Properties predicted by machine learning for possibly hypothetical materials.

Task: estimate the ML-DFT-r2SCAN result for Fr2HPO4·2H2O (P2_1/c, No. 14).
Answer: estimated electronic band gap 5.1 eV

Q: What does ML-DFT-r2SCAN give for Nb2Cr3Si (R-3m)?
A: The incompressibility is 241 GPa.

Task: estimate the ML-DFT-r2SCAN result for the (100) surface of La2Gd2YSc3Te12 (P21/m).
Answer: IP 5.0 eV

Q: What does ML-r2SCAN+rVV10 give for W(110) on a diamond-structured C(001) substrate (remark: this method failed a lab check)?
A: The work of separation is 4.6 J/m^2.

Task: estimate the ML-RPBE result for a (010)-oriented surface of Ta2Os5Cu3 (Cmc2_1, No. 36).
Answer: RPBE adsorption energy of H -0.4 eV

Q: What does ML-DFT-r2SCAN give for a (13-3)-oriented surface of ZnBePN3 (Cc, No. 9)?
A: The IP is 5.8 eV.

Q: What does ML-DFT-r2SCAN give for SrHf(BO3)2 (R-3c, No. 167)?
A: The electronic part of the relative permittivity (ε_el) is 3.1.

Q: What does ML-DFT-HSE06 give for NaAcCe6Th3Ti2O24 (Imm2)?
A: The estimated electronic band gap is 3.6 eV.

Q: What does an ML model of a dielectric-dependent hybrid+SOC give for Ca0.5Pb0.5Zr0.5Hf0.5O3/PbHfO3 (substrate: SrSnO3(001)) (remark: this method failed a lab check)?
A: The conduction band step from Ca0.5Pb0.5Zr0.5Hf0.5O3 to PbHfO3 is -1.3 eV.

Q: What does ML-DFT-r2SCAN give for Cs2ReO3 (R-3c, No. 167)?
A: The CBM effective mass is 6 m₀.

Task: estimate the ML-DFT-r2SCAN result for BiPd2F11 (I4/mcm, No. 140).
Answer: shear modulus 32 GPa

Q: What does ML-DD-r2SCANH with spin-orbit coupling give for Na3Li2IO6 (P6_3cm, No. 185)?
A: The estimated electronic band gap is 6.0 eV.

Q: What does ML-DFT-r2SCAN give for Br in hcp Co at 450 K?
A: The GB segregation free energy is -1.1 eV.

Q: What does ML-RPBE give for a (01-18)-oriented surface of LaTa2Fe9 (R-3m, No. 166)?
A: The RPBE adsorption energy of C is 0.9 eV.

Q: What does ML-r2SCAN+U+rVV10 give for TlW2O2Cl7 (Pmmn, No. 59) (remark: without LO-TO splitting)?
A: The highest Γ-point phonon frequency is 974 cm-1.

Task: estimate the ML-r2SCAN+rVV10 result for In5As3P2 (Cmc2_1, No. 36).
Answer: E_form -0.3 eV atom⁻¹